Machine-learning estimates, not calculations

ML-estimated r2SCAN+rVV10 gives orthorhombic perovskite-structured LaGaO₃(100) with an Al(111) overlayer (remark: this method failed a lab check: a work of adhesion's change between two substrates) an ideal work of separation of 1.36 J/m².
ML-estimated r2SCAN+rVV10 gives rhombohedral NaRhO₂(0001)/tetragonal BaTiO₃(110) an ideal work of separation of 0.86 J/m².
ML-estimated r2SCAN+rVV10 predicts that fcc Co(110)/hexagonal Cr₂AlC(0001) has an ideal work of separation of 5.15 J/m².
ML-estimated r2SCAN+rVV10 gives cubic TmAu(110)/cubic CoGa(111) an ideal work of separation of 3.33 J/m².
ML-estimated r2SCAN+rVV10 gives TiSi₂(021) (Cmcm)/bcc W(110) an ideal work of separation of 4.3 J/m².
ML-estimated r2SCAN+rVV10 predicts that L12 VRh₃(111)/cubic SrTiO₃(100) (remark: this method failed a lab check: work of separation) has an ideal work of separation of 1.91 J/m².
ML-estimated r2SCAN+rVV10 gives P-4m2 InGaP2(001) [zincblende (100)] on Pm-3m RbGeI3(110) an ideal work of separation of 0.27 J/m².
ML-estimated r2SCAN+rVV10 gives B2 VTc(100)/cubic Sc₃InN(100) an ideal work of separation of 3.18 J/m².
ML-estimated r2SCAN+rVV10 gives tetragonal TiGa₃(001)/fcc Ni(100) an ideal work of separation of 4.22 J/m².
ML-estimated r2SCAN+rVV10 predicts that tetragonal NbP(101)/orthorhombic NbB(010) has an ideal work of separation of 4.28 J/m².
ML-estimated r2SCAN+rVV10 gives FeSi-structured RhSi(001) with a Rh(001) overlayer (remark: this method has passed no lab check, and failed one on pairs that react) an ideal work of separation of 4.05 J/m².
ML-estimated r2SCAN+rVV10 predicts that Fd-3m Pd13Te3(100) on Pm-3m ThRh3(100) has an ideal work of separation of 3.5 J/m².
ML-estimated r2SCAN+rVV10 gives Fm-3m Rh(111) on Cmcm KCuO2(110) (remark: this method failed a lab check: work of separation) an ideal work of separation of 1.27 J/m².
ML-estimated r2SCAN+rVV10 gives tetragonal CrO₂(100)/trigonal Sb₂Te(0001) an ideal work of separation of 0.89 J/m².
ML-estimated r2SCAN+rVV10 predicts that I-4 Zr3Te(100) on P42/n Hf3Ge(100) has an ideal work of separation of 3.46 J/m².
ML-estimated r2SCAN+rVV10 predicts that orthorhombic Ti₉Se₂(100)/AlB2-type YSi₂(11-20) has an ideal work of separation of 2.94 J/m².
ML-estimated r2SCAN+rVV10 gives C49 ZrSi₂(001)/bcc Na(110) an ideal work of separation of 1.03 J/m².
ML-estimated r2SCAN+rVV10 predicts that hexagonal PtSb(10-10)/tetragonal W₂B(001) has an ideal work of separation of 3.37 J/m².
ML-estimated r2SCAN+rVV10 predicts that scheelite-structured BaWO₄(101) with a Ba(110) overlayer (remark: this method failed a lab check: a work of adhesion's change between two substrates) has an ideal work of separation of 0.67 J/m².
ML-estimated r2SCAN+rVV10 predicts that Td-TaIrTe₄(001)/cubic ScPt₃(100) has an ideal work of separation of 1.6 J/m².
ML-estimated r2SCAN+rVV10 gives fcc Co(100)/tetragonal NbAs(103) an ideal work of separation of 2.96 J/m².
ML-estimated r2SCAN+rVV10 gives orthorhombic VB(111)/cubic Fe(110) an ideal work of separation of 5.19 J/m².
ML-estimated r2SCAN+rVV10 predicts that fcc Co(111)/monoclinic Co₂Al₉(101) has an ideal work of separation of 3.77 J/m².
ML-estimated r2SCAN+rVV10 predicts that P6/mmm YSi2(10-11) on I4/m Ga2Te5(100) (remark: this method failed a lab check: work of separation) has an ideal work of separation of 0.6 J/m².